| compound | method | interfacial energy [J/m^2] |
|---|---|---|
| Gd/InAs(001) Schottky contact | ML-r2SCAN | -3.35 |
| NbB$_2$/ZnO(10$\bar{1}$0) Schottky contact | ML-r2SCAN | 0.77 |
| Ir2Si on β-Ga2O3(-201) | ML-r2SCAN | 0.92 |
| Cr$_3$Si/3C-SiC(001) Schottky contact | ML-r2SCAN | 2.83 |
| Lu$_5$Si$_3$/Cd$_2$SeTe(001) Schottky contact | ML-r2SCAN | -0.85 |
| Nb$_5$Si$_3$/3C-SiC(110) Schottky contact | ML-r2SCAN | 2.61 |
| CoIn$_3$/AlN(10$\bar{1}$0) Schottky contact | ML-r2SCAN | 1.99 |
| LaZn/AlGaN$_2$(000$\bar{1}$) Schottky contact | ML-r2SCAN | 0.10 |
| HfGe$_2$/GaN(0001) Schottky contact | ML-r2SCAN | 0.56 |
| Ru$_2$B$_3$/ZnTe(110) Schottky contact | ML-r2SCAN | 1.33 |
| CaAg/AlSb(001) Schottky contact | ML-r2SCAN | -0.89 |
| K/ZnSe(110) Schottky contact | ML-r2SCAN | -1.89 |
| Pd$_5$B$_2$/diamond(001) Schottky contact | ML-r2SCAN | 4.23 |
| Ru$_2$P/β-Ga$_2$O$_3$(001) Schottky contact | ML-r2SCAN | 1.66 |
| NbAl$_3$/Cd$_2$SeTe(001) Schottky contact | ML-r2SCAN | 1.10 |
| Mg$_2$La/ZnTe(001) Schottky contact | ML-r2SCAN | -1.33 |
| Pt3In on BAs(001) | ML-r2SCAN | 0.41 |
| TaMoN/ZnSe(110) Schottky contact | ML-r2SCAN | 0.25 |
| HfGa$_3$/In$_2$AsP(110) Schottky contact | ML-r2SCAN | 0.86 |
| NiGa on SiGe(110) | ML-r2SCAN | 0.73 |
| NbPd$_3$/CdTe(001) Schottky contact | ML-r2SCAN | 0.65 |
| VNi$_3$/InGaP$_2$(110) Schottky contact | ML-r2SCAN | 0.52 |
| La$_2$Sn$_5$/SiGe(001) Schottky contact | ML-r2SCAN | 0.36 |
| Rh$_3$Te$_2$/Si(001) Schottky contact, with Ti segregated at the interface | ML-r2SCAN | -0.81 |